{"compound": "monoclinic La4PTe2S", "space_group": "P2/m", "method": "ML-r²SCAN+rVV10", "lowest plasmon [eV]": 10.1}
{"compound": "orthorhombic LaY2Mg6Zn8Ni4", "space_group": "Immm", "method": "ML-r²SCAN", "lowest plasmon [eV]": 12.5}
{"compound": "rhombohedral La2Ta6Ti6Al6Re", "space_group": "R-3m", "method": "ML-r²SCAN", "lowest plasmon [eV]": 16.5}
{"compound": "tetragonal NaCoSi", "space_group": "P4/nmm", "method": "ML-r²SCAN", "lowest plasmon [eV]": 13.9}
{"compound": "tetragonal Hf2CoSc", "space_group": "P4/mmm", "method": "ML-r²SCAN", "lowest plasmon [eV]": 15.8}
{"compound": "cubic Lu4Ir7Ge6", "space_group": "Im-3m", "method": "ML-r²SCAN", "lowest plasmon [eV]": 19.1}
{"compound": "V2Ni4In3", "space_group": "P-3m1", "method": "ML-r²SCAN", "lowest plasmon [eV]": 13.7}
{"compound": "tetragonal Y2FGa", "space_group": "P4/mmm", "method": "ML-r²SCAN", "lowest plasmon [eV]": 12.2}